crystal; symmetry; functional; electron polaron mass [m_e]
LaZr9O20; P1; ML-r2SCAN meta-GGA; 6
Sr4Al6MoO16; I-4m2; ML-r2SCAN meta-GGA; 10
Y3MgScS7; P1; ML-r2SCAN meta-GGA; 2.6
BiPb2WO6F; Cmcm; ML-r2SCAN meta-GGA; 1.5
CsBrO3; R3m; ML-r2SCAN meta-GGA; 2.9
Li4Sn3BiF19; C2; ML-r2SCAN meta-GGA; 6
BaSmCuS3; Pnma; ML-r2SCAN meta-GGA; 0.9
ordered Ba0.5Sr0.5Fe2Se4; C2; ML-r²SCAN+rVV10 and r²SCAN; 2.2